Output of a DFT surrogate for known or invented materials

AcSb5O12 (space group R-3m)
functional: ML-r²SCAN
predicted band gap E_g: 4.0 eV

Fr3Cr2O8H (space group P21)
functional: ML-r²SCAN
predicted band gap E_g: 3.3 eV

SrMnSiN3 (space group P4mm)
functional: ML-r²SCAN+rVV10
predicted band gap E_g: 0.0 eV

K3TePu2Se6 (space group C2/m)
functional: ML-r²SCAN+rVV10
predicted band gap E_g: 0.0 eV

ScHfRhGa (space group P4mm)
functional: ML-r²SCAN
predicted band gap E_g: 0.0 eV

Cu18SbTe2S9 (space group P21/m)
functional: ML-r²SCAN
predicted band gap E_g: 0.0 eV

ordered Ag2Se0.5Te0.5 (space group I41md)
functional: ML-r²SCAN+rVV10
predicted band gap E_g: 0.0 eV

Ti3PdRuW3 (space group I-4)
functional: ML-r²SCAN
predicted band gap E_g: 0.0 eV

BiAuO2 (space group P212121)
functional: ML-r²SCAN
predicted band gap E_g: 1.7 eV

Na3Pr2YO6 (space group Fddd)
functional: ML-r²SCAN
remark: 4f levels left out
predicted band gap E_g: 4.4 eV

BeAu2SiTe4 (space group I-4)
functional: ML-r²SCAN+rVV10
predicted band gap E_g: 0.6 eV

Cs3KSb2O5 (space group Cm)
functional: ML-r²SCAN
predicted band gap E_g: 3.3 eV